Estimates, from a fitted model

For each compound: ML-estimated hardness H [HV]; ML-estimated shear modulus [GPa]
Ta0.7Ti0.3C | 2878 224
LiNi0.74Fe0.26PO4 | 636 56
Sc2SiO | 906 74
Au4NiCoFeMn | 254 44.4
Al3K5F14 | 126 18.5
Pd0.6O0.4 (No. 225) | 413 38.8
Zn2Al3O7 | 1354 98
MnCu2Si | 437 48.0
Nb2MnTe7 | 206 19.8
Sr2Br2O | 134 15.9
Cu15VGe3B | 665 56
NiNbGe | 699 82
Fe2B3 | 1653 146
Sc0.2Ta0.8C | 2893 216
Mo0.59Pt1.41 | 412 129
Sb0.584Bi2.336Pb0.02Te1.01Se1.73S0.32 | 95 18.3
ZrHfO | 863 97
Tl2S3 | 65 10.0
Cu2HgSSe3Sr (Cm) | 148 20.3
Mn6Nb7 (No. 166) | 883 85
Bi1.37B0.0165Sb0.5335Se | 84 19.9
CuInMn2Se4 | 184 17.1
Ni2BH2 | 731 64
AgTbSrS3 | 230 31.3